Estimated by a model fitted to DFT

Q: What does surrogate r²SCAN+rVV10 give for Ca$_3$VN$_3$ (001) with a CuTe (001) overlayer (remark: this method failed a lab check: work of separation)?
A: The separation work is 1 J/m^2.

Q: What does surrogate r²SCAN+rVV10 give for La$_{10}$Si$_8$O$_3$ (10-10) with a Tc (0001) overlayer?
A: The separation work is 3.1 J/m^2.

Task: estimate the surrogate r²SCAN+rVV10 result for PrOI (001) with a Mn$_2$Au (001) overlayer (remark: this method failed a lab check: work of separation).
Answer: separation work 0.4 J/m^2

Q: What does surrogate r²SCAN+rVV10 give for AuSn (10-11) with a Ti$_5$Si$_4$ (001) overlayer?
A: The separation work is 2.8 J/m^2.

Task: estimate the surrogate r²SCAN+rVV10 result for BaS$_3$ (001) with a Mo$_2$C (111) overlayer (remark: this method failed a lab check: work of separation).
Answer: separation work 2.6 J/m^2

Q: What does surrogate r²SCAN+rVV10 give for ZrTe (11-20) with a Ni$_3$Sn$_4$ (20-1) overlayer?
A: The separation work is 2.1 J/m^2.

Q: What does surrogate r²SCAN+rVV10 give for C2/m CoGe(100) on I4/mmm TiGa3(101)?
A: The separation work is 3.1 J/m^2.

Q: What does surrogate r²SCAN+rVV10 give for NiSi (001) with a Cu (100) overlayer?
A: The separation work is 3.2 J/m^2.

Q: What does surrogate r²SCAN+rVV10 give for SiO$_2$ (001) [P4$_1$2$_1$2] with a Ti$_9$Se$_2$ (010) overlayer (remark: this method failed a lab check: work of separation)?
A: The separation work is 2.1 J/m^2.

Q: What does surrogate r²SCAN+rVV10 give for BaAg$_2$ (011) with a LiPd (10-11) overlayer?
A: The separation work is 1.5 J/m^2.

Task: estimate the surrogate r²SCAN+rVV10 result for a film of Hf (0001) on NiSi (011) (remark: this method has passed no lab check, and failed one on pairs that react).
Answer: ideal work of separation (W$_{sep}$) 4.2 J/m^2

Task: estimate the surrogate r²SCAN+rVV10 result for AlInAs$_2$ (100) [zincblende (110)] with a Sr$_2$Nb$_2$O$_7$ (010) overlayer.
Answer: separation work 1.2 J/m^2

Task: estimate the surrogate r²SCAN+rVV10 result for NiGe (101) with a LaH$_2$ (111) overlayer.
Answer: separation work 2.2 J/m^2

Task: estimate the surrogate r²SCAN+rVV10 result for Au (100) with a FeNi$_3$ (100) overlayer.
Answer: separation work 3.4 J/m^2

Q: What does surrogate r²SCAN+rVV10 give for LaPd$_3$ (111) with a NbAs (001) overlayer?
A: The separation work is 2.8 J/m^2.

Q: What does surrogate r²SCAN+rVV10 give for YPO$_4$ (110) with a RhSi (100) overlayer (remark: this method failed a lab check: work of separation)?
A: The separation work is 0.6 J/m^2.

Task: estimate the surrogate r²SCAN+rVV10 result for P63/mmc Zr(0001) on Pm-3m ScAl3(111).
Answer: separation work 3.1 J/m^2

Task: estimate the surrogate r²SCAN+rVV10 result for Pmn21 Cu2CdSiS4(010) on Cmce LaOS(110).
Answer: separation work 0.8 J/m^2

Task: estimate the surrogate r²SCAN+rVV10 result for Au (110) with a HoTl (100) overlayer.
Answer: separation work 3.5 J/m^2

Q: What does surrogate r²SCAN+rVV10 give for NaNO$_3$ (0001) with a CsS (010) overlayer?
A: The separation work is 0.5 J/m^2.

Q: What does surrogate r²SCAN+rVV10 give for a film of Pb (111) on NiSi$_2$ (111) (remark: this method has passed no lab check, and failed one on pairs that react)?
A: The ideal work of separation (W$_{sep}$) is 1.2 J/m^2.

Q: What does surrogate r²SCAN+rVV10 give for Im-3m Mo(110) on P42/mnm MnF2(110) (remark: this method failed a lab check: work of separation)?
A: The separation work is 1.5 J/m^2.

Q: What does surrogate r²SCAN+rVV10 give for SrBi$_2$Ta$_2$O$_9$ (100) with a NdPt$_2$ (100) overlayer (remark: this method failed a lab check: work of separation)?
A: The separation work is 3 J/m^2.

Q: What does surrogate r²SCAN+rVV10 give for SrF$_2$ (111) with a Ti$_3$AlC$_2$ (0001) overlayer (remark: this method failed a lab check: work of separation)?
A: The separation work is 0.9 J/m^2.